Properties predicted by machine learning for known or invented materials (not calculations).

We ran ML-r²SCAN on Mg8TlPb2BiO12 (C2) and found that its elastic shear modulus is 48.9 GPa.
When Lu4Si6P3N17 (No. 8) is calculated with ML-r²SCAN, the elastic shear modulus is 108 GPa.
When TiPdGe (I4/mmm) is calculated with ML-r²SCAN, the elastic shear modulus is 61 GPa.
We ran ML-r²SCAN on In3CrF6 (No. 148) and found that its elastic shear modulus is 9.0 GPa.
When Zr2Ta2Al2GeSb (No. 157) is calculated with ML-r²SCAN, the elastic shear modulus is 74 GPa.
We ran ML-r²SCAN on Sr3Sc(BO3)3 (R-3) and found that its elastic shear modulus is 48.3 GPa.
When La3V6B4C6 (No. 33) is calculated with ML-r²SCAN, the elastic shear modulus is 107 GPa.
We ran ML-r²SCAN on FeBi2Te4 (No. 31) and found that its elastic shear modulus is 12.0 GPa.